Surrogate-model predictions for possibly hypothetical materials (not calculations).

Crystal & Symmetry & Theory & Result \\
\hline
orthorhombic Ti$_3$Al & Pmmn & ML-r²SCAN & Young's modulus 168 GPa \\
orthorhombic CaScMnTlPb$_4$Se$_8$ & Cmcm & ML-r²SCAN+rVV10 and r²SCAN & strongest infrared line 107 cm-1 \\